Estimated by a model fitted to DFT

Im-3m Ir3Ge7(110) on I41md NbAs(001)
functional: surrogate r²SCAN+rVV10
ideal work of separation: 3.78 J/m^2